Estimates, from a fitted model

Columns: ML-estimated band gap [eV]; ML-estimated formation enthalpy [eV/atom]; ML-estimated bulk modulus [GPa]; ML-estimated atomic volume [Å³/atom]; ML-estimated Debye temperature θ_D [K]
Al0.15Sc0.85CO3: 5.27, -2.61, 112, 11.6, 550
AgCd2AlTe4: 1.63, -0.45, 41.6, 31, 170
Cu₀.₉Ni₀.₁PSe: 1.03, -0.21, 63, 19.3, 270
Ti0.4Pt0.6O2: 1.85, -1.64, 232, 10.6, 460
Ba₅HgGa₅.₈₂In₀.₁₈Se₁₅: 2.39, -1.34, 35.6, 29, 190
RbSe₂Y (space group R3̄m, rhombohedral): 3.25, -2.00, 39.3, 30, 240
NaInS0.18Se1.82: 2.55, -0.97, 38.7, 24, 220
SCl₄ (sulfur tetrachloride): 3.26, -0.30, 7.4, 28, 150